A fitted model's guesses for known or invented materials (not simulated directly):

With ML-r2SCAN, we obtain for the Y-Hf-Ir compound Y₂Hf₂Ir₃ [R3̄m, #166] a shear modulus μ of 60 GPa.